Estimates for ideal, clean interfaces

Within surrogate r²SCAN+rVV10, Pm-3m Pd3Sn(111) on Fm-3m CoSi2(111) is found to have an ideal work of separation (W_sep) of 2.9 J/m².
the Pu2C3-type Y2C3(110)/tetragonal BiOI(001) interface was studied in surrogate r²SCAN+rVV10 (remark: this method failed a lab check: work of separation), where its ideal work of separation (W_sep) equals 1.1 J/m².
the C15 YRh2(110)/orthorhombic PtO2(010) interface was studied in surrogate r²SCAN+rVV10 (remark: this method failed a lab check: work of separation), where its ideal work of separation (W_sep) equals 4.9 J/m².
Cmc21 Y3GaO6(110) on P21/m ZrS3(001) was studied in surrogate r²SCAN+rVV10, where its ideal work of separation (W_sep) equals 0.5 J/m².
Within surrogate r²SCAN+rVV10, the cubic LaMg(100)/tetragonal AuI(001) interface (remark: this method failed a lab check: work of separation) is found to have an ideal work of separation (W_sep) of 2.3 J/m².
Within surrogate r²SCAN+rVV10, the cubic YSb(100)/cubic PbS(111) interface (remark: this method failed a lab check: work of separation) is found to have an ideal work of separation (W_sep) of 0.5 J/m².
Within surrogate r²SCAN+rVV10, the cubic TbHg(100)/orthorhombic ZrGe2(021) interface is found to have an ideal work of separation (W_sep) of 2.6 J/m².
Within surrogate r²SCAN+rVV10, the orthorhombic KNbO3(100)/rhombohedral NaHoS2(10-14) interface is found to have an ideal work of separation (W_sep) of 0.5 J/m².
Within surrogate r²SCAN+rVV10, a Ni(001)/NiGe(011) stack (remark: this method has passed no lab check, and failed one on pairs that react) is found to have a separation work of 3.3 J/m².
Within surrogate r²SCAN+rVV10, the hexagonal LaCu2(0001)/bcc Li(111) interface is found to have an ideal work of separation (W_sep) of 2 J/m².
Within surrogate r²SCAN+rVV10, the cubic NdB6(111)/cubic CdS(110) interface (remark: this method failed a lab check: work of separation) is found to have an ideal work of separation (W_sep) of 0.7 J/m².
Within surrogate r²SCAN+rVV10, the orthorhombic CaTi2O4(010)/fcc Pb(111) interface is found to have an ideal work of separation (W_sep) of 1.3 J/m².